# Machine-learning estimates for known or invented materials (not simulated directly)

ML-r2SCAN+U+rVV10 predicts that triclinic C2H14Ca2N2O10P2 (space group P1, triclinic) has a predicted band gap of 5.7 eV.
ML-r²SCAN predicts that rhombohedral Na2LaNdSi2O8 (space group R-3m, rhombohedral) (remark: 4f levels left out) has a predicted band gap of 4.9 eV.
ML-r2SCAN+U predicts that trigonal BaCoRuO6 (space group P312, trigonal) has a predicted band gap of 0.3 eV.
ML-r²SCAN gives cubic BaZn13 (space group Fm-3c, cubic) a predicted band gap of 0.0 eV.